These calculated values have been blurred a little, so none is exact

monoclinic ZrO2 (space group P21/c), substitutional F on the O sublattice beside Al on the Zr site by approximate HSE06 (remark: the host may rearrange around Al_Zr(+1)) => binding energy (Fermi level at the host's own trapped hole's level) -0.39 eV
4H-SiC, Cl_C substitution paired with titanium at a silicon site by approximate HSE06 => binding energy (positive if they attract) (Cl_C(0) + Ti_Si(0) → Cl_C–Ti_Si(0)) 0.98 eV
InGaZnO4 (space group P2/m), Sn at a site normally held by Ga next to H at an interstitial site, an ordered alloy by approximate HSE06 => binding energy of the neutral pair -0.19 eV
wurtzite GaN, substitutional As on the N site and Mg occupying one Ga site side by side by approximate HSE06 (remark: As_N–Mg_Ga can rearrange into a lower defect) => binding energy for all-neutral constituents 0.54 eV
monoclinic HfO2, Zr-on-Hf substitution with substitutional La on the Hf site as its nearest neighbour by approximate HSE06 (remark: the host may rearrange around La_Hf(+1)) => binding energy (positive if they attract) (La_Hf(+1) + Zr_Hf(0) → La_Hf–Zr_Hf(+1)) 0.24 eV
zinc-blende GaP, Si on Ga's site next to Te on P's site by approximate HSE06 => complex binding energy with E_F at mid-gap -0.25 eV
α-quartz SiO2, As_Si-V_O complex by approximate HSE06 => energy lowering upon pairing, As_Si(0) + v_O(0) → As_Si–v_O(0) 2.34 eV
diamond cubic Si (space group Fd-3m), Ga_Si-H_i complex by approximate HSE06 => Fermi-level-dependent binding energy at the valence band's top 0.93 eV
rock-salt MgO, Na substituting for Mg adjacent to Ti occupying one Mg site by approximate HSE06 => binding energy associated with Na_Mg(-1) + Ti_Mg(0) → Na_Mg–Ti_Mg(-1) 0.05 eV
HfZrO4 (space group Pc), one N atom in place of a host O atom in the first coordination shell of the Y-on-Zr substitution, an ordered alloy by approximate HSE06 => binding energy (attraction positive) for N_O(+3) + Y_Zr(-1) → N_O–Y_Zr(+2) 1.01 eV
bixbyite In2O3 (space group Ia-3), Hf on In's site next to Mo on In's site by approximate HSE06 => binding energy (positive if they attract) (between neutral defects) -0.63 eV
molybdenite (MoS2) (space group P63/mmc), Ti on Mo's site next to a vacancy of S by approximate HSE06 => energy released by the reaction Ti_Mo(-2) + v_S(0) → Ti_Mo–v_S(-2) 0.3 eV